Surrogate-model predictions

When B on In's site next to Mg on Zn's site in InGaZnO4 [P2/m] (an ordered alloy) is calculated with ML-predicted HSE06, the pair binding energy for EF at the VBM (positive means attraction) is 0.11 eV.
When zirconium-site indium adjacent to hafnium-site tungsten in monoclinic ordered Hf0.5Zr0.5O2 [Pc, no. 7] (chemically ordered alloy) is calculated with estimated HSE06, the pair binding energy for EF at the CBM (positive means attraction) is -0.38 eV.
We ran surrogate HSE06 on carbon-site nitrogen adjacent to silicon-site antimony in β-silicon carbide and found that its pair binding energy for N_C^• + Sb_Si^• → (N_C–Sb_Si)^•• (positive means attraction) is -0.76 eV.
When cadmium-site magnesium adjacent to oxygen at an interstitial site in zinc-blende cadmium telluride is calculated with estimated HSE06, the pair binding energy for Mg_Cd^× + O_i^× → (Mg_Cd–O_i)^× (positive means attraction) is 0.3 eV.
When sulfur-site arsenic adjacent to tungsten-site carbon in 2H-tungsten disulfide is calculated with ML-HSE06, the pair binding energy for EF at the VBM (positive means attraction) is 0.89 eV.
When phosphorus-site gallium adjacent to phosphorus-site sulfur in cubic indium phosphide [F-43m, no. 216] is calculated with ML-estimated HSE06, the pair binding energy for Ga_P′ + S_P^• → (Ga_P–S_P)^× (positive means attraction) is 0.36 eV.
When a substitutional phosphorus dopant adjacent to chromium at an interstitial site in diamond-cubic germanium is calculated with ML-predicted HSE06, the pair binding energy for P_Ge^• + Cr_i^× → (P_Ge–Cr_i)^• (positive means attraction) is 0.27 eV.
We ran ML-HSE06 on hafnium-site titanium adjacent to hafnium-site tungsten in ferroelectric orthorhombic hafnia and found that its pair binding energy for Ti_Hf^• + W_Hf^•• → (Ti_Hf–W_Hf)^••• (positive means attraction) is 0.04 eV.
We ran ML-predicted HSE06 on strontium-site potassium adjacent to the oxygen vacancy in tetragonal STO [I4/mcm, no. 140] and found that its pair binding energy for K_Sr′ + V_O^•• → (K_Sr–V_O)^• (positive means attraction) is -0.15 eV.
When tellurium-site bromine adjacent to tellurium-site oxygen in zinc-blende ZnTe is calculated with ML-predicted HSE06, the pair binding energy for Br_Te^• + O_Te^× → (Br_Te–O_Te)^• (positive means attraction) is 0.22 eV.
When carbon at an interstitial site adjacent to carbon at an interstitial site in monoclinic gallium(III) oxide is calculated with ML-HSE06, the pair binding energy for C_i^× + C_i^× → (C_i–C_i)^× (positive means attraction) is 2.05 eV.
We ran ML-HSE06 on germanium-site aluminum adjacent to germanium-site antimony in hexagonal germania and found that its pair binding energy for Al_Ge^× + Sb_Ge^• → (Al_Ge–Sb_Ge)^• (positive means attraction) is 0.23 eV.
We ran ML-predicted HSE06 on Mg on Zn's site next to interstitial Cr in zinc-blende ZnSe [F-43m] and found that its pair binding energy for Mg_Zn^× + Cr_i^• → (Mg_Zn–Cr_i)^• (positive means attraction) is 0.16 eV.
We ran ML-estimated HSE06 on arsenic-site fluorine adjacent to vanadium at an interstitial site in cubic boron arsenide and found that its pair binding energy for EF at midgap (positive means attraction) is 1.43 eV.
We ran ML-predicted HSE06 on Ba on Si's site next to interstitial Cu in α-quartz SiO2 [P3221] and found that its pair binding energy for Ba_Si′′ + Cu_i^• → (Ba_Si–Cu_i)′ (positive means attraction) is 3 eV.
When tungsten-site nickel adjacent to hydrogen at an interstitial site in 2H-tungsten diselenide [P6_3/mmc, no. 194] is calculated with ML-predicted HSE06, the pair binding energy for Ni_W′′ + H_i^• → (Ni_W–H_i)′ (positive means attraction) is 1.25 eV.
We ran ML-HSE06 on beryllium-site boron adjacent to oxygen-site phosphorus in wurtzite beryllium oxide and found that its pair binding energy for EF at midgap (positive means attraction) is 2.47 eV.
We ran surrogate HSE06 on phosphorus-site nitrogen adjacent to sodium at an interstitial site in cubic gallium phosphide and found that its pair binding energy for N_P^× + Na_i^• + 2 e⁻ → (N_P–Na_i)′ (positive means attraction) is 0.22 eV.
We ran ML-estimated HSE06 on oxygen-site chlorine adjacent to iron at an interstitial site in cubic yttria [Ia-3, no. 206] and found that its pair binding energy for neutral pair from neutral constituents (positive means attraction) is 0.38 eV.
When Ga on N's site next to Li on Al's site in wurtzite AlN [P63mc] is calculated with surrogate HSE06, the pair binding energy for Ga_N′′ + Li_Al′′ → (Ga_N–Li_Al)′′′′ (positive means attraction) is -1.65 eV.
When a substitutional sulfur dopant adjacent to manganese at an interstitial site in c-silicon is calculated with estimated HSE06, the pair binding energy for neutral pair from neutral constituents (positive means attraction) is 1.5 eV.
When molybdenum-site hafnium adjacent to molybdenum-site yttrium in 2H-molybdenum disulphide [P6_3/mmc, no. 194] is calculated with estimated HSE06, the pair binding energy for EF at the CBM (positive means attraction) is -1.42 eV.
We ran estimated HSE06 on Hf on Ga's site next to interstitial H in zinc-blende GaAs [F-43m] and found that its pair binding energy for neutral pair from neutral constituents (positive means attraction) is 1.74 eV.
We ran ML-HSE06 on silicon on the hafnium site adjacent to silicon-site zinc in zircon-type hafnium silicate and found that its pair binding energy for Si_Hf′′ + Zn_Si′′ → (Si_Hf–Zn_Si)′′′′ (positive means attraction) is -0.85 eV.
When oxygen-site carbon adjacent to the oxygen vacancy in cubic MgO (magnesium oxide) [Fm-3m, no. 225] is calculated with ML-HSE06, the pair binding energy for C_O′′ + V_O^× → (C_O–V_O)′′ (positive means attraction) is 0.31 eV.
When zinc-site calcium adjacent to oxygen-site chlorine in wurtzite zinc oxide is calculated with estimated HSE06, the pair binding energy for neutral pair from neutral constituents (positive means attraction) is -0.08 eV.
We ran ML-estimated HSE06 on La on Zr's site next to Zn on Zr's site in monoclinic ZrO2 [P21/c] and found that its pair binding energy for Fermi level at the host's own trapped hole's level (positive means attraction) is 0.89 eV.
We ran estimated HSE06 on gallium-site carbon adjacent to nitrogen-site fluorine in wurtzite gallium nitride and found that its pair binding energy for C_Ga^• + F_N^× → (C_Ga–F_N)^• (positive means attraction) is 2.09 eV.
When indium-site sodium adjacent to nitrogen at an interstitial site in c-indium(III) oxide is calculated with ML-HSE06, the pair binding energy for neutral pair from neutral constituents (positive means attraction) is 4.13 eV.
When aluminum-site silicon adjacent to copper at an interstitial site in theta-aluminum oxide is calculated with ML-HSE06, the pair binding energy for Si_Al^• + Cu_i′ → (Si_Al–Cu_i)^× (positive means attraction) is 1.68 eV.
When tin-site tungsten adjacent to the oxygen vacancy in cassiterite (tin dioxide) is calculated with ML-estimated HSE06, the pair binding energy for neutral pair from neutral constituents (positive means attraction) is 0.54 eV.
We ran ML-HSE06 on antimony-site fluorine adjacent to gallium-site strontium in gallium antimonide-I and found that its pair binding energy for F_Sb^•• + Sr_Ga′ → (F_Sb–Sr_Ga)^• (positive means attraction) is 1.75 eV.